Properties predicted by machine learning

Crystal; Space group; Theory; Remark; Predicted band gap [eV]
Er₂EuS₄; Pnma; ML-DD-RSH-CAM; 4f levels left out; 1.90
Cd₂HgTe₃; Imm2; ML-DFT-HSE06; -; 0.95
Mg₄P₁₁Rb₄Sb₃; Imm2; ML-DFT-HSE06; -; 1.96
BiI₂LaO₂; P4mm; ML-DFT-HSE06; -; 2.49
NiPtZn₅; P4/mbm; ML-DFT-HSE06; -; 0.00
ScAu3N4; Cm; ML-GW (G0W0 from r2SCAN); -; 1.48
C₂MgN₄Zn; R3̄m; ML-DFT-HSE06; -; 4.50
Ca₃S₈SnSr₃; R3̄m; ML-DFT-HSE06; -; 1.89